Estimates for ideal, clean interfaces

Crystal & Functional & Remark & Result \\
\hline
orthorhombic PtGe$_{2}$(110) on top of α2-Ti$_{3}$Al(10-10) & estimated r2SCAN+rVV10 & - & work of interfacial separation 3.43 J m-2 \\
tetragonal Ti$_{2}$N(111) on top of rhombohedral TlSbTe$_{2}$(10-14) & estimated r2SCAN+rVV10 & this method failed a lab check: work of separation & work of interfacial separation 2.61 J m-2 \\
Cmcm CrB(111) on Fm-3m PbS(100) & estimated r2SCAN+rVV10 & this method failed a lab check: work of separation & work of interfacial separation 1.53 J m-2 \\
TaN(10-11) (P-6m2) on top of tetragonal AlInP$_{2}$(100) [zincblende (110)] & estimated r2SCAN+rVV10 & this method failed a lab check: work of separation & work of interfacial separation 2.77 J m-2 \\
cubic TbHg(100) on top of tetragonal Co$_{2}$B(110) & estimated r2SCAN+rVV10 & - & work of interfacial separation 4.16 J m-2 \\
Cmcm LaRh(010) on P63/mmc Ho(0001) & estimated r2SCAN+rVV10 & - & work of interfacial separation 1.99 J m-2 \\
β′-TaRu(101) on top of monoclinic GdNbO$_{4}$(22-1) & estimated r2SCAN+rVV10 & this method failed a lab check: work of separation & work of interfacial separation 2.21 J m-2 \\
orthorhombic NaAlF$_{4}$(010) on top of rhombohedral B(11-20) & estimated r2SCAN+rVV10 & - & work of interfacial separation 0.59 J m-2 \\
tetragonal V$_{8}$N(100) on top of cubic CoSi(110) & estimated r2SCAN+rVV10 & - & work of interfacial separation 4.71 J m-2 \\
TiO$_{2}$(112) (I4$_{1}$/amd) on top of hexagonal Sr$_{3}$GaN$_{3}$(0001) & estimated r2SCAN+rVV10 & - & work of interfacial separation 0.89 J m-2 \\
orthorhombic Ru$_{4}$Si$_{3}$(001) on top of tetragonal BaTiO$_{3}$(100) & estimated r2SCAN+rVV10 & this method failed a lab check: work of separation & work of interfacial separation 1.95 J m-2 \\
I41/amd LuVO4(100) on Cmce KO(110) & estimated r2SCAN+rVV10 & - & work of interfacial separation 1.08 J m-2 \\
tetragonal TaAs(101) on top of tetragonal MnPd(110) & estimated r2SCAN+rVV10 & - & work of interfacial separation 3.24 J m-2 \\
cubic ZnSe(100) on top of rock-salt LiF(100) & estimated r2SCAN+rVV10 & - & work of interfacial separation 0.37 J m-2 \\
C40 NbGe$_{2}$(10-10) on top of tetragonal FeNi(101) & estimated r2SCAN+rVV10 & - & work of interfacial separation 3.16 J m-2 \\
interface between Mg(0001) and La$_{2}$SiO$_{5}$(100) (X1 oxyorthosilicate type) & estimated r2SCAN+rVV10 & this method failed a lab check: a work of adhesion's change between two substrates & work of separation (WoS) 0.86 J m-2 \\